ML estimates for materials that may not exist (not calculations)

formula, symmetry, case, functional, remark, result
Ni₂RhZn₄, #139, (314)-oriented surface, ML-r²SCAN, -, specific surface energy 1.6 J/m2
beta-LiAsSe₂, -, "Hᵢ, optimal growth conditions for forming the defect", ML-r2SCAN with HSE06 band edges, further charges may be stable, defect formation energy with EF halfway between the VBM and CBM 1.1 eV
glassy Al₇₆N₂₄ (mass density 2.513 g cm⁻³), -, -, ML-r2SCAN+rVV10, a learned potential made the glass, elastic modulus (E) 150 GPa
Hf₂CoNiO₆, #221, (110)-oriented surface, ML-r²SCAN, -, VBM depth below vacuum 5.3 eV